| crystal | symmetry | functional | remark | estimated energy difference ΔE (absorption onset minus band gap) [eV] |
|---|---|---|---|---|
| Mg2Ge | Fm-3m | ML-r2SCAN shifted to the HSE06 gap | - | 1.47 |
| RaHo2Mg2Ti6O18 | P-1 | ML-r2SCAN shifted to the HSE06 gap | 4f levels left out | 0.10 |
| TlCaScCl6 | P-31c | ML-r2SCAN+rVV10 shifted to the HSE06 gap | - | 0.20 |
| LaCeIn2Se4 | P2/m | ML-r2SCAN+rVV10 shifted to the HSE06 gap | - | 0.45 |
| K2SbF5 | Cmcm | ML-r2SCAN shifted to the HSE06 gap | - | 0.14 |
| Y2CuB4O10 | P21/c | ML-r2SCAN shifted to the HSE06 gap | - | 0.09 |
| NaLiCaTePb4Br10 | Imma | ML-r2SCAN+rVV10 shifted to the HSE06 gap | - | 0.25 |
| Rb4Na2BiSb | P-6m2 | ML-r2SCAN+rVV10 shifted to the HSE06 gap | - | 0.27 |
| AgAu(SeO4)2 | R-3 | ML-r2SCAN shifted to the HSE06 gap | - | 0.15 |
| Na4PbBr6 | R-3c | ML-r2SCAN+rVV10 shifted to the HSE06 gap | - | 0.12 |
| Li2ReF6 | P42/mnm | ML-r2SCAN shifted to the HSE06 gap | - | 0.50 |
| AuPa(AsO4)2 | C2/m | ML-r2SCAN shifted to the HSE06 gap + spin-orbit coupling | - | 0.10 |